Estimates, from a fitted model

# ML-estimated characteristic Debye temperature [K]; ML-estimated ΔH_f [eV atom⁻¹]; ML-estimated highest optical mode frequency [cm⁻¹]; ML-estimated bulk modulus K [GPa]; ML-estimated thermal conductivity [W/(m K)]
Ba₂KAlSi₂ 224 -0.42 370 29.7 1.1
FeP₀.₉₅B₀.₀₅ 643 -0.52 520 190 7.6
V6Co21Sb2 427 -0.18 310 191 10
orthorhombic TaGe (No. 63) 315 -0.33 290 183 14
CrNi₂B₂N 623 -0.39 890 238 16
TaN₆ 254 0.30 2100 28.1 4.7
LaNb₂V₃ 234 0.04 280 106 8.0
Na2TaC4 354 -0.02 1700 69 8
Ta₀.₆Nb₀.₄ 254 -0.05 200 185 49
YRe₁.₉₈Ru₀.₀₂SiC 345 -0.50 710 199 14
Pr₂MgO₄ 457 -3.5 600 135 2.9
PrRh2As2 302 -1.0 260 125 13
SrMn2Bi2 185 -0.38 190 37.1 3.3
ZnP 380 -0.30 380 80 3.1
Ta0.75Nb0.25 252 -0.04 190 188 52
Pr₂YNbFe₂O₁₀ 440 -3.0 770 156 2.0
NbCo2Si 417 -0.50 310 225 20
La₂Pt₂Pb 187 -1.0 150 85 15
AgFe₅SrO₉ 443 -1.8 720 147 3.6
Sr₃Ni₆BAs₆P 284 -0.66 500 83 13
ordered Sr₀.₅Ca₀.₅O₂ 439 -2.2 850 88 2.3
Ge₀.₅Al₀.₅ 349 -0.05 330 69 10
YbOs2 228 -0.23 250 215 10
La3In2P3Se9S6 210 -1.0 510 35.0 0.9
Ag₂S₀.₉₉Se₀.₀₁ 158 -0.11 270 66 0.36
Au₀.₃Ni₀.₇Se₂ 241 -0.25 260 65 2.1
LuZr₂Sb 235 -0.72 190 90 14
Tb₃Re₆P₁₁ 385 -0.74 460 178 9
Te3Ga 178 -0.28 230 24.5 1.1
TmPRh 268 -1.4 340 150 7.8
CdSm₂S₄ 239 -1.9 320 71 2.3
LiAlS₂ 420 -1.5 470 50 10